Surrogate-model predictions (not first-principles results)

Calculations on Tm on Sr's site in SrGaTaO5 (C2/c) (in the growth that favours it most) with ML-r2SCAN with HSE06 band edges (remark: further charges may be stable) yield a formation energy with Fermi level in mid gap of 0.1 eV.

Calculations on a vacant chlorine site (Va<sub>Cl</sub>) in SrRa<sub>2</sub>O<sub>2</sub>Cl<sub>2</sub> (Pbcn) (in the growth that favours it most) with ML-r2SCAN with HSE06 band edges (remark: further charges may be stable) yield a formation energy with Fermi level in mid gap of -0.3 eV.